# Approximate values from a learned model for possibly hypothetical materials (not simulated directly)

monoclinic Ca2IrGa6 in C2/m was studied in ML-r2SCAN meta-GGA, where its imaginary part of the dielectric constant at a wavelength of 633 nm equals 25.8. monoclinic Th3Pd3Ge in C2/m was studied in ML-r2SCAN meta-GGA, where its lowest bulk plasmon energy equals 13.0 eV. Within ML-r2SCAN meta-GGA, hexagonal Al3Zn2SiSnAs25 in P6_3mc is found to have a largest electromechanical coupling k_t² of 0.41 %. trigonal SeVMg2 in P3m1 was studied in ML-r2SCAN meta-GGA, where its magnitude of the spin polarization at the Fermi level equals 0.6 %.